# A fitted model's guesses for real and hypothetical materials (not first-principles results)

Compound	Method	Remark	Result
ZnS/InGaAs (In content 87.5%) heterojunction, coherently strained to (001)-oriented GaSb	ML-HSE06+SOC	this method failed a lab check	CBO (In0.875Ga0.125As relative to ZnS) -0.66 eV
Hg0.5Cd0.5S0.8125Te0.1875/AlAsSb (Sb content 75%) heterojunction, coherently strained to (001)-oriented GaSb	ML-HSE06+SOC	this method failed a lab check	CBO (AlAs0.25Sb0.75 relative to Hg0.5Cd0.5S0.8125Te0.1875) 1.35 eV
In0.1875Al0.125Ga0.6875As/In0.375Al0.625As on In0.125Ga0.875As(001)	ML-HSE06+SOC	this method failed a lab check	CBO (In0.375Al0.625As relative to In0.1875Al0.125Ga0.6875As) 0.39 eV
Al0.875Ga0.125As0.9375P0.0625/AlAsP (P content 75%) heterojunction, coherently strained to (001)-oriented GaAs	ML-HSE06+SOC	this method failed a lab check	CBO (AlAs0.25P0.75 relative to Al0.875Ga0.125As0.9375P0.0625) -0.39 eV
GaAsSb (Sb content 6.25%)/Al0.875Ga0.125As0.875P0.125 heterojunction, coherently strained to (001)-oriented Al0.4375Ga0.5625As	ML-HSE06+SOC	this method failed a lab check	CBO (Al0.875Ga0.125As0.875P0.125 relative to GaAs0.9375Sb0.0625) 0.15 eV
InAsP (P content 12.5%)/Zn0.6875Cd0.3125Se0.25Te0.75 heterojunction, coherently strained to (110)-oriented InSb	ML-HSE06+SOC	this method failed a lab check	CBO (Zn0.6875Cd0.3125Se0.25Te0.75 relative to InAs0.875P0.125) 1.03 eV
InGaAs (In content 81.25%)/Al0.0625Ga0.9375As0.75Sb0.25 heterojunction, coherently strained to (001)-oriented GaAs	ML-HSE06+SOC	this method failed a lab check	CBO (Al0.0625Ga0.9375As0.75Sb0.25 relative to In0.8125Ga0.1875As) 0.64 eV
SiGe (Ge content 25%)/SiGe (Ge content 34.375%) heterojunction, coherently strained to (110)-oriented Si0.75Ge0.25	ML-HSE06+SOC	this method failed a lab check	CBO (Si0.65625Ge0.34375 relative to Si0.75Ge0.25) 0.04 eV